ML-DFT (r2SCAN) gives GaKY4O in Cmcm, No. 63 a density of states at the Fermi level of 0.431 per eV per atom. ML-DFT (r2SCAN) predicts that AlPt12Nb3 in P-6m2, No. 187 has a density of states at the Fermi level of 0.363 per eV per atom.